# Predictions of a model fitted to DFT (not first-principles results)

Calculations on BaSr2Be6As6 (space group P-31m) with ML-r2SCAN meta-GGA yield a static dielectric constant of 16.
With ML-r2SCAN+rVV10 on a learned potential's paths, we obtain for Ba vacancy diffusion in BaAuAs (space group P6_3/mmc) (path: the easiest) a migration barrier of 2.0 eV.
Calculations on Ba2Na9Mg2AsI14 (space group R-3m) with ML-r2SCAN meta-GGA yield a bulk modulus of 17 GPa.
Calculations on a stack of two TlGa2H3O3 monolayers with ML-r2SCAN+rVV10 (remark: this method failed a lab check) yield a work of separation of 0.37 J/m².
Calculations on the (1 1 0) surface plane of MgTa3Rh4 (space group I4/mmm) with ML-r2SCAN meta-GGA yield a work function of 4.2 eV.
Calculations on Sb2SO7 (space group Pmn2_1) with ML-r2SCAN+rVV10 yield an estimated band gap of 4.0 eV.
Calculations on the (151) surface of Ca3WN3 (space group Cmcm) with ML-r2SCAN meta-GGA yield a work function of 2.5 eV.
With ML-r2SCAN meta-GGA, we obtain for WCoSb (space group F-43m) a bulk modulus of 199 GPa.
With ML-r2SCAN meta-GGA, we obtain for Bi3Hf in contact with a-SiO2 (remark: a learned potential made the glass) a unrelaxed work of separation of 0.1 J/m².
Calculations on W5Si3(100) deposited on HgCdO2(11-1) with ML-r2SCAN+rVV10 with HSE06 band edges (remark: this method failed a lab check) yield an electron barrier of 0.0 eV.
With ML-r2SCAN+rVV10, we obtain for amorphous B0.66Y0.23Al0.11O0.83N0.45 (remark: a learned potential made the glass) a Young's modulus of 92 GPa.
With ML-r2SCAN meta-GGA, we obtain for the (1 1 -1) surface plane of CuAuSe (space group C2/m) an ionization energy of 5.2 eV.
Calculations on the junction between BaTi0.75Ge0.25O3 and BiGaO3, coherently strained to (001)-oriented KTa0.75Nb0.25O3 with an ML model of a dielectric-dependent hybrid + spin-orbit coupling (remark: this method failed a lab check) yield a hole barrier from the first layer into the second of -0.8 eV.
Calculations on amorphous B2O3-La2O3-CaO-TiO2 (molar ratio 63.3:20.2:9.2:7.3) with ML-r2SCAN+rVV10 (remark: a learned potential made the glass) yield a formation energy of -2.9 eV/atom.
With ML-r2SCAN meta-GGA, we obtain for LiLa2BiO6 (space group P2_1/c) an electron effective mass of 1.2 electron masses.
With ML-r2SCAN+rVV10, we obtain for CsBiMgSe3 (space group P21/m) a hole mass of 1.5 m_e.